Machine-learning estimates, not calculations

[surrogate HSE06] hexagonal La2O3, Sn substituting for La and the V_O defect on neighbouring sites (remark: shallow levels aren't counted): CBM-referenced depth of ε(-2/-3) = 0.7 eV
[surrogate HSE06] HfO2 [Pca21], nearest-neighbor pair of a Mn interstitial and Al in place of one Hf atom (remark: shallow levels aren't counted): CBM-referenced depth of ε(+2/+1) = 3.62 eV
[ML-HSE06] rhombohedral LaAlO3, magnesium in place of one lanthanum atom next to tantalum replacing a lanthanum atom (remark: shallow levels aren't counted): charge transition level (-2/-3) below the conduction band minimum = 0.03 eV
[ML-predicted HSE06] wurtzite BeO [P63mc], B on Be's site next to Fe on Be's site (remark: shallow levels aren't counted): CBM-referenced depth of ε(-2/-3) = 1.27 eV
[ML-estimated HSE06] 3C-SiC [F-43m], Cr_C-N_Si complex (remark: shallow levels aren't counted): charge transition level (+2/+1) below the conduction band minimum = 1.52 eV
[ML-estimated HSE06] wurtzite GaN [P63mc], interstitial H next to an extra, interstitial Li atom (remark: shallow levels aren't counted): E_C − ε(+2/0) = 0.99 eV
[surrogate HSE06] fluorite CaF2, As on Ca's site next to Te on F's site (remark: shallow levels aren't counted): depth of the +1/0 level below the CBM = 5.62 eV
[ML-estimated HSE06] rutile GeO2 [P42/mnm], complex of As in place of one Ge atom and substitutional Zr on the Ge sublattice (remark: shallow levels aren't counted): transition level below conduction band (+1/-1) = 0.26 eV
[surrogate HSE06] HfZrO4 [Pc], nearest-neighbour pair of a vacancy on the Hf sublattice and a single S atom replacing O, an ordered alloy (remark: shallow levels aren't counted): E_C − ε(+2/0) = 3.31 eV
[ML-predicted HSE06] monoclinic ZrO2, Ti occupying one Zr site immediately neighbouring the Ta_Zr substitutional defect (remark: shallow levels aren't counted): CBM-referenced depth of ε(+1/0) = 1.7 eV